According to ML-HSE06 with spin–orbit coupling, the junction between GaAsSb (50% Sb) and AlGaSb (75% Al), strained to InAs (110) (remark: this method failed a lab check) has a ΔE_c (Al0.75Ga0.25Sb relative to GaAs0.5Sb0.5) of 1.0 eV.